Values estimated by a neural network for materials that may not exist (not calculations)

1. CaTmAu2 [P-62m]: ML-HSE06 (remark: 4f levels left out) estimated electronic band gap 0.00 eV
2. BaCaSn [Pnma], interstitial Ba, in the growth that favours it most: ML-r²SCAN with HSE06 band edges (remark: further charges may be stable) defect formation energy E^f for a mid-gap Fermi level 2.10 eV
3. Rh(111) coating on SrF₂(111): ML-r²SCAN+rVV10 (remark: this method failed a lab check) work of interfacial separation per unit area 0.58 J m⁻²
4. hexagonal Si₂Sn₃ [P6₃/mmc]: ML-r²SCAN Drude plasma energy ħΩ_p 4.91 eV